Surrogate-model predictions for real and hypothetical materials (not first-principles results):

Within ML-PBEsol, the (001) surface of SrNi5B2 [Immm] is found to have a WF of 2.62 eV.